Estimates, from a fitted model

Columns: ML-estimated band gap [eV]; ML-estimated atomic volume [Å³ per atom]; ML-estimated formation enthalpy [eV/atom]
Se0.05Te0.95 (space group P3221), 0.40 34 -0.02
NdCoS₂.₁O₀.₉, 0.92 17.1 -1.80
SrAg₄(BO₃)₂, 2.42 13.7 -1.61
RbLaSe4, 1.77 31 -1.40
CeFe₂H₇Pd, 1.18 8.7 -0.29
MgAg2GeSe4, 1.85 25 -0.54
Zn4Te6H2Se2O23 (space group C2/c), 3.78 13.6 -1.24
HfO4Pt2, 1.71 11.8 -1.82
Ga₀.₈₉In₀.₁₁P, 2.24 21 -0.49
Cu6GeO8, 1.94 12.1 -0.95
AlZnCuSe₃, 2.48 22 -0.82
Ba₂HN₄Re, 2.34 16.8 -0.83
Rb₂ZnGe₃S₈, 3.23 26 -0.86
Ag0.65In0.45H1.96Cl0.04, 2.93 12.2 0.14
Zr₂NbS₈, 1.39 21 -1.43
RbNbMn₂O₇, 1.96 14.3 -2.26
K₂Cr₂CdAg₂S₆, 1.48 22 -0.87
Na₃Ta₃(AlO₆)₂, 4.65 11.5 -3.01
NaNd₃Ge₀.₈Sn₀.₂S₇, 2.63 22 -1.80
Hf2Ru3P2, 0.67 14.6 -1.01
Li₂AgN, 1.41 12.6 -0.27
Cs2Mg0.8Zn0.2Sn3Se8, 1.93 33 -0.84
Sb₁.₆Lu₀.₄S₃ (space group Pnma), 1.38 24 -0.66
K₆P₄Pb₃Se₁₆, 1.97 29 -0.70
Rb₃TcF₄N₄O₂, 2.95 18.1 -1.56
AlGeSe₃, 2.16 24 -0.69
Mg₀.₀₁Zn₀.₉₉O, 3.30 12.1 -1.82
EuCd₀.₆Zn₀.₄GeS₄, 2.48 24 -1.21
In2Zn3S5.7Se0.3, 2.84 22 -0.87
MgGeAs₂, 1.49 24 -0.34
Sb2Te4InBr, 0.79 32 -0.29
K₆La₂Al₆O₁₅ (space group C2/c), 5.75 15.3 -3.05